As a reference point, Cu0.8Zn0.2Cr2Se4 has an ML-estimated band gap of 0.90 electron-volts.